Estimated by a model fitted to DFT

CoGe₂ (110) [Cmce]/ZrMo₂ (111) [Fd3̄m] stack
functional: ML-estimated r²SCAN+rVV10
separation work: 4.6 J/m2

TiSi (210) [Pnma]/HoRh (110) [Pm3̄m] stack
functional: ML-estimated r²SCAN+rVV10
separation work: 2.8 J/m2

CuGaSe₂ (110) [I4̄2d]/NdRhO₃ (100) [Pnma] stack
functional: ML-estimated r²SCAN+rVV10
separation work: 1.4 J/m2

Sc (0001) on rutile-structured SnO₂ (100)
functional: ML-estimated r²SCAN+rVV10
remark: this method failed a lab check: a work of adhesion's change between two substrates
ideal work of separation (W_sep): 6.1 J/m2

TaIrTe₄ (001) [Pmn2₁]/Cu₃PSe₄ (010) [Pmn2₁] stack
functional: ML-estimated r²SCAN+rVV10
remark: this method failed a lab check: work of separation
separation work: 0.4 J/m2

Pt₂Si₃ (101̄0) [P6₃/mmc]/Os (101̄0) [P6₃/mmc] stack
functional: ML-estimated r²SCAN+rVV10
separation work: 3.8 J/m2

AuZn (111) [Pm3̄m]/MgAu (100) [Pm3̄m] stack
functional: ML-estimated r²SCAN+rVV10
separation work: 2.4 J/m2

NaInSe₂ (011̄2) [R3̄m]/CdS (112̄0) [P6₃mc] stack
functional: ML-estimated r²SCAN+rVV10
separation work: 0.4 J/m2

YRh₂ (111) [Fd3̄m]/Mo (111) [Im3̄m] stack
functional: ML-estimated r²SCAN+rVV10
separation work: 3.7 J/m2

Pd₂Si (101̄0) [P6̄2m]/YGa₂ (0001) [P6/mmm] stack
functional: ML-estimated r²SCAN+rVV10
separation work: 3.3 J/m2

P63/mmc Ti3AlC2(0001) on Fm-3m TaC(100)
functional: ML-estimated r²SCAN+rVV10
separation work: 3.8 J/m2

NiSb₂ (101) [Pnnm]/PrOCl (001) [P4/nmm] stack
functional: ML-estimated r²SCAN+rVV10
remark: this method failed a lab check: work of separation
separation work: 0.3 J/m2

Be (101̄1) [P6₃/mmc]/FePt (101) [P4/mmm] stack
functional: ML-estimated r²SCAN+rVV10
separation work: 4.4 J/m2

Mo₂N (001) [I4₁/amd]/CaTi₂O₄ (010) [Cmcm] stack
functional: ML-estimated r²SCAN+rVV10
separation work: 2.3 J/m2

Pnma Cr3C2(100) on Pm-3m NdCd(110)
functional: ML-estimated r²SCAN+rVV10
separation work: 3.3 J/m2

TiN (001) on O-terminated delafossite-structured PtCoO₂ (0001)
functional: ML-estimated r²SCAN+rVV10
remark: this method has passed no lab check, and failed one on pairs that react
ideal work of separation (W_sep): 3.5 J/m2